Output of a DFT surrogate for possibly hypothetical materials

According to ML-r2SCAN+rVV10, tetragonal AgLaOS(001) on trigonal SnS2(0001) (remark: this method failed a lab check) has a work of interfacial separation of 0.70 J/m². At the ML-r2SCAN+rVV10 level, tetragonal SnO(001) on cubic Si(110) (remark: this method failed a lab check) shows a work of interfacial separation of 1.00 J/m². At the ML-r2SCAN+rVV10 level, cubic Fe3O4(111) on bcc K(111) (remark: this method failed a lab check) shows a work of interfacial separation of 1.53 J/m². According to ML-r2SCAN+rVV10, L12 HfIr3(110) on tetragonal CuGaSe2(110) (remark: this method failed a lab check) has a work of interfacial separation of 2.84 J/m². According to ML-r2SCAN+rVV10, tetragonal ZnGa2Se4(001) on bcc W(100) (remark: this method failed a lab check) has a work of interfacial separation of 2.98 J/m². According to ML-r2SCAN+rVV10, cubic HfN(100) on orthorhombic YSi(010) (remark: this method failed a lab check) has a work of interfacial separation of 1.62 J/m². At the ML-r2SCAN+rVV10 level, Cmcm SnSe(010) on C2/m Ga4GeO8(20-1) (remark: this method failed a lab check) shows a work of interfacial separation of 0.31 J/m². At the ML-r2SCAN+rVV10 level, P6/mmm TaB2(0001) on Fm-3m LiI(100) (remark: this method failed a lab check) shows a work of interfacial separation of 0.70 J/m². According to ML-r2SCAN+rVV10, trigonal GaPO4(0001) on cubic PbS(111) (remark: this method failed a lab check) has a work of interfacial separation of 1.36 J/m². According to ML-r2SCAN+rVV10, cubic BP(110) on cubic BaSnO3(100) (remark: this method failed a lab check) has a work of interfacial separation of 1.65 J/m². At the ML-r2SCAN+rVV10 level, orthorhombic GdAlO3(001) on cubic GaAs(110) (remark: this method failed a lab check) shows a work of interfacial separation of 1.31 J/m². According to ML-r2SCAN+rVV10, cubic Cu3Au(111) on cubic Ca(111) (remark: this method failed a lab check) has a work of interfacial separation of 2.30 J/m².